Machine-learning estimates, not calculations

wurtzite gallium(III) nitride (P6<sub>3</sub>mc, No. 186), sodium-molybdenum pair (Na<sub>i</sub>–Mo<sub>Ga</sub>) / ML-hybrid DFT (HSE06) / binding energy E<sub>b</sub> for (Mo<sub>Ga</sub>–Na<sub>i</sub>)<sup>•••</sup> formed from Mo<sub>Ga</sub><sup>••</sup> + Na<sub>i</sub><sup>•</sup> (positive if bound) -0.81 eV
m-zirconium dioxide, chromium-barium pair (Cr<sub>i</sub>–Ba<sub>Zr</sub>) / estimated hybrid DFT (HSE06) / binding energy E<sub>b</sub> for neutral defects (positive if bound) 4.79 eV
α-quartz SiO2 (P3221), interstitial H next to interstitial K / ML-estimated hybrid DFT (HSE06) / binding energy E<sub>b</sub> for (H<sub>i</sub>–K<sub>i</sub>)<sup>×</sup> formed from H<sub>i</sub>′ + K<sub>i</sub><sup>•</sup> (positive if bound) 1.84 eV
diamond-cubic Ge (Fd-3m), Al on Ge's site next to Ba on Ge's site / surrogate hybrid DFT (HSE06) / binding energy E<sub>b</sub> for (Al<sub>Ge</sub>–Ba<sub>Ge</sub>)<sup>×</sup> formed from Al<sub>Ge</sub>′ + Ba<sub>Ge</sub><sup>•</sup> (positive if bound) 0.92 eV
antiferrodistortive STO, vacancy-arsenic pair (V<sub>Ti</sub>–As<sub>Ti</sub>) / estimated hybrid DFT (HSE06) / binding energy E<sub>b</sub> for Fermi level at the host's own trapped hole's level (positive if bound) 0.15 eV
zinc blende SiGe, manganese-boron pair (Mn<sub>i</sub>–B<sub>Ge</sub>), ordered alloy structure / ML-predicted hybrid DFT (HSE06) / binding energy E<sub>b</sub> for (B<sub>Ge</sub>–Mn<sub>i</sub>)<sup>•</sup> formed from B<sub>Ge</sub>′ + Mn<sub>i</sub><sup>••</sup> (positive if bound) 0.85 eV
silicon-I, zinc-palladium pair (Zn<sub>Si</sub>–Pd<sub>Si</sub>) / surrogate hybrid DFT (HSE06) / binding energy E<sub>b</sub> for (Pd<sub>Si</sub>–Zn<sub>Si</sub>)<sup>×</sup> formed from Pd<sub>Si</sub><sup>•</sup> + Zn<sub>Si</sub>′ (positive if bound) 1.93 eV
ferroelectric orthorhombic hafnia, beryllium-aluminum pair (Be<sub>i</sub>–Al<sub>Hf</sub>) / ML-estimated hybrid DFT (HSE06) / binding energy E<sub>b</sub> for (Al<sub>Hf</sub>–Be<sub>i</sub>)′′′ formed from Al<sub>Hf</sub>′ + Be<sub>i</sub>′′ (positive if bound) 0.06 eV
4H-SiC (P63mc), Co on C's site next to S on Si's site / surrogate hybrid DFT (HSE06) / binding energy E<sub>b</sub> for (Co<sub>C</sub>–S<sub>Si</sub>)′ formed from Co<sub>C</sub>′ + S<sub>Si</sub><sup>×</sup> (positive if bound) 1.69 eV
sinoite (disilicon dinitride oxide), vacancy-hafnium pair (V<sub>Si</sub>–Hf<sub>Si</sub>) / estimated hybrid DFT (HSE06) / binding energy E<sub>b</sub> for (Hf<sub>Si</sub>–V<sub>Si</sub>)′′′′ formed from Hf<sub>Si</sub><sup>×</sup> + V<sub>Si</sub>′′′′ (positive if bound) 1.34 eV
wurtzite AlN (P63mc), Cd on Al's site next to Lu on Al's site / ML-hybrid DFT (HSE06) / binding energy E<sub>b</sub> for Fermi level at the valence band maximum (positive if bound) 0.08 eV
hexagonal lanthana (P-3m1, No. 164), fluorine-zirconium pair (F<sub>i</sub>–Zr<sub>La</sub>) / estimated hybrid DFT (HSE06) / binding energy E<sub>b</sub> for (Zr<sub>La</sub>–F<sub>i</sub>)<sup>•</sup> formed from Zr<sub>La</sub><sup>•</sup> + F<sub>i</sub><sup>×</sup> (positive if bound) 0.39 eV
β-silicon nitride, iron-phosphorus pair (Fe<sub>i</sub>–P<sub>Si</sub>) / estimated hybrid DFT (HSE06) / binding energy E<sub>b</sub> for Fermi level at the valence band maximum (positive if bound) -1.25 eV
monoclinic gallium(III) oxide, silicon-cadmium pair (Si<sub>Ga</sub>–Cd<sub>Ga</sub>) / estimated hybrid DFT (HSE06) / binding energy E<sub>b</sub> for neutral defects (positive if bound) 3.84 eV
InGaZnO<sub>4</sub> (IGZO) (P2/m, No. 10), vacancy-silver pair (V<sub>Ga</sub>–Ag<sub>Ga</sub>), ordered alloy structure / ML-hybrid DFT (HSE06) / binding energy E<sub>b</sub> for neutral defects (positive if bound) 1.49 eV
B4 zinc(II) oxide, carbon-aluminum pair (C<sub>O</sub>–Al<sub>Zn</sub>) / estimated hybrid DFT (HSE06) / binding energy E<sub>b</sub> for (Al<sub>Zn</sub>–C<sub>O</sub>)<sup>×</sup> formed from Al<sub>Zn</sub><sup>•</sup> + C<sub>O</sub>′ (positive if bound) 0.72 eV
anatase (titania), iron-niobium pair (Fe<sub>i</sub>–Nb<sub>Ti</sub>) / ML-hybrid DFT (HSE06) / binding energy E<sub>b</sub> for neutral defects (positive if bound) -0.16 eV
zinc-blende AlAs (F-43m), Li on Al's site next to interstitial Mn / estimated hybrid DFT (HSE06) / binding energy E<sub>b</sub> for (Li<sub>Al</sub>–Mn<sub>i</sub>)<sup>•</sup> formed from Li<sub>Al</sub>′ + Mn<sub>i</sub><sup>••</sup> (positive if bound) 1.64 eV
MgO (magnesia) (Fm-3m, No. 225), copper-indium pair (Cu<sub>i</sub>–In<sub>Mg</sub>) / estimated hybrid DFT (HSE06) / binding energy E<sub>b</sub> for (In<sub>Mg</sub>–Cu<sub>i</sub>)<sup>•••</sup> formed from In<sub>Mg</sub><sup>•</sup> + Cu<sub>i</sub><sup>••</sup> (positive if bound) -0.96 eV
theta-Al2O3 (C2/m), Be on Al's site next to Cl on O's site / surrogate hybrid DFT (HSE06) / binding energy E<sub>b</sub> for Fermi level at the conduction band minimum (positive if bound) 1.17 eV
cubic scandia (Ia-3, No. 206), carbon-phosphorus pair (C<sub>i</sub>–P<sub>O</sub>) / surrogate hybrid DFT (HSE06) / binding energy E<sub>b</sub> for Fermi level in the middle of the gap (positive if bound) 2.71 eV
molybdenite (molybdenum disulphide) (P6<sub>3</sub>/mmc, No. 194), titanium-copper pair (Ti<sub>Mo</sub>–Cu<sub>Mo</sub>) / surrogate hybrid DFT (HSE06) / binding energy E<sub>b</sub> for Fermi level at the valence band maximum (positive if bound) 0.43 eV
wurtzite BeO (P63mc), Mo on Be's site next to W on Be's site / surrogate hybrid DFT (HSE06) / binding energy E<sub>b</sub> for (Mo<sub>Be</sub>–W<sub>Be</sub>)<sup>••</sup> formed from Mo<sub>Be</sub><sup>•</sup> + W<sub>Be</sub><sup>•</sup> (positive if bound) 0.15 eV
rhombohedral LaAlO3 (R-3c), Ag on Al's site next to S on O's site / surrogate hybrid DFT (HSE06) / binding energy E<sub>b</sub> for neutral defects (positive if bound) 2.16 eV